{"formula": "BiAlO3", "sg": "P2_1/c, no. 14", "xc": "ML-r²SCAN, quasi-harmonic to first order", "mean linear thermal expansion coefficient at 300 K from r2SCAN [×10⁻⁶ K⁻¹]": 5.9}
{"formula": "V3Cu3HgPtO13", "sg": "Cc", "xc": "ML-r²SCAN+U", "bulk modulus B [GPa]": 97}
{"formula": "non-crystalline 93SrO·7K2O", "xc": "ML-r²SCAN with HSE06's shift", "remark": "a learned potential made the glass; this method failed a lab check", "predicted Tauc gap [eV]": 3.43}
{"formula": "ZrTe4", "sg": "P4/mcc, no. 124", "xc": "ML-r²SCAN+rVV10", "remark": "without LO-TO splitting", "highest optical phonon frequency at Γ [cm-1]": 210}
{"formula": "Ga23PB8N32", "sg": "P1", "xc": "ML-HSE06 hybrid DFT", "predicted bandgap energy [eV]": 2.34}
{"formula": "Sc(0001) coating on YAlO3(010)", "xc": "ML-r²SCAN+rVV10 with HSE06 band edges", "Ec − EF at the interface [eV]": 2.88}
{"formula": "Ni3P(100) (I-4)/LaCuOSe(102) (P4/nmm)", "xc": "ML-r²SCAN+rVV10 with HSE06 band edges", "remark": "this method failed a lab check", "Ec − EF at the interface [eV]": 1.79}
{"formula": "CaZrO3/Ca0.5Pb0.5Hf0.25Ge0.75O3 heterostructure grown on CaTiO3(001)", "xc": "an ML model of a dielectric-dependent hybrid + SOC", "remark": "this method failed a lab check", "barrier height for holes going from the first layer to the second layer [eV]": -1.45}
{"formula": "Cu host with Cr solute at T = 900 K", "xc": "ML-r2SCAN meta-GGA", "GB segregation free energy [eV]": -0.30}
{"formula": "AlGaN2(10-10)/IrSn interface", "xc": "ML-r2SCAN meta-GGA", "interface energy E_int [J m-2]": 1.90}
{"formula": "(PH4)Cl·3HF", "sg": "P1, no. 1", "xc": "ML-r²SCAN and r²SCAN+rVV10", "high-frequency dielectric constant ε∞": 2.21}
{"formula": "Pt2Bi3Sb", "sg": "P2_1, no. 4", "xc": "ML-r²SCAN+rVV10", "predicted bandgap energy [eV]": 0.00}